Approximate values from a learned model:

[ML-r2SCAN+rVV10] SrBi2Te4 [R-3m] (remark: without LO-TO splitting): top optical phonon = 159 cm⁻¹